Estimates from a network trained on simulations for materials that may not exist

Within ML-r2SCAN+U, CsCaCrO4 (Pnma) is found to have a distance to the next conduction band of its spin of 0.01 eV.
Within ML-r2SCAN+rVV10, monoclinic C4H12CuN2O6 (C2/c, #15) is found to have a distance to the next conduction band of its spin of 0.01 eV.